ML estimates for real and hypothetical materials (not simulated directly)

* Pb3 S4 Sr1(01-18) slab (space group R-3m): ML-r2SCAN meta-GGA VBM depth below vacuum 4.50 eV
* Ga8 N7 Sb1 (space group F-43m), interstitial hydrogen atom, growth conditions giving the lowest defect formation energy: ML-r2SCAN with HSE06 band edges (remark: further charges may be stable) formation energy for E_F in the middle of the band gap 1.12 eV
* monoclinic SrNb2O6(010)/orthorhombic YCuS2(100): ML-r2SCAN+rVV10 with HSE06 band edges VBM of SrNb2O6 relative to YCuS2 -2.94 eV
* O3 Pt1 Sr1 (space group Pnma): ML-HSE06 hybrid DFT estimated E_gap 1.89 eV